Output of a DFT surrogate for known or invented materials (not calculations).

Q: What does ML-r²SCAN+rVV10 give for the (10-1) LaB7 surface in P21/c, #14?
A: The surface formation energy is 2.38 J/m^2.

Task: estimate the ML model of the study of a defect (r²SCAN, against HSE06's band edges) result for hydrogen at an interstitial site (H(i)) in Sr2GeO4 in I4/mmm, #139 (remark: further charges may be stable).
Answer: defect formation energy for a midgap Fermi level, minimized over the allowed atomic chemical potentials 0.95 eV

Task: estimate the ML-r²SCAN with HSE06's shift result for a-Ge0.17As0.57P0.16Te0.1 (remark: a learned potential made the glass; this method failed a lab check).
Answer: predicted Tauc gap 0.62 eV

Task: estimate the ML-HSE06 result for a lithium-on-cadmium substitution (Li(Cd)) in AgCd2InS4 in I-42m, #121 (remark: further charges may be stable).
Answer: (0/1-) charge transition level above the VBM 0.11 eV

Task: estimate the ML-r²SCAN result for a-Si0.59Ta0.38Al0.03O2.17 (remark: a learned potential made the glass).
Answer: energy of formation (E_form) -2.93 eV atom⁻¹

Q: What does ML-r²SCAN with HSE06's shift give for a-As0.32Sb0.45Se0.15S0.08 (remark: a learned potential made the glass; this method failed a lab check)?
A: The predicted Tauc gap is 0.44 eV.

Q: What does ML-r²SCAN give for Sr3V3Sb2O14 in P-1, #2?
A: The electron effective mass m* is 7.5 m_0.

Q: What does ML-r²SCAN give for Ni2FeS2 in C2, #5?
A: The E_f is -0.36 eV atom⁻¹.

Q: What does ML-r²SCAN give for FePtAs in Pm, #6?
A: The modulus of rigidity is 33.5 GPa.

Q: What does ML-r²SCAN+U give for Pa3Nb4Rh6N3O23 in P2/m, #10?
A: The electronic dielectric constant is 8.1.

Q: What does ML-r²SCAN with HSE06's shift give for amorphous Si46Zr30Al16Sr8 oxide (remark: a learned potential made the glass; this method failed a lab check)?
A: The predicted Tauc gap is 5.75 eV.

Q: What does ML-r²SCAN and r²SCAN+rVV10 give for TlZr2Br9 in P2/c, #13?
A: The static εr is 9.5.